Rough figures, taken from calculations and perturbed at random

| compound | space group | system | functional | remark | result |
|---|---|---|---|---|---|
| zinc-blende ZnSe | - | As in interstitial configuration, q = -1 | approximate r2SCAN | In r2SCAN, at the highest saddle, a mostly filled level lies 0.18 eV above the host's conduction edge, so with that method's gap the defect may not hold this charge there | migration barrier (in all three dimensions) 0.63 eV |
| silicon | - | Sn at a site normally held by Si paired with Ga occupying one Si site at nearest-neighbour distance | approximate HSE06 | - | position of the 0/-1 level above the VBM 0.42 eV |
| monoclinic HfO2 | P21/c | Ca replacing a Hf atom paired with a vacancy on the O site | approximate HSE06 | the host may rearrange around Ca_Hf–v_O(+2); a lower state of Ca_Hf–v_O(+2) may be missing; the host may rearrange around Ca_Hf(0) | binding energy (positive if they attract) (Ca_Hf(0) + v_O(+2) → Ca_Hf–v_O(+2)) 0.82 eV |
| Si2N2O | Cmc21 | interstitial Co diffusion, orthorhombic, charge 0, unpaired electrons: 1 | approximate r2SCAN | - | diffusion barrier (along [0 0 1]) 0.73 eV |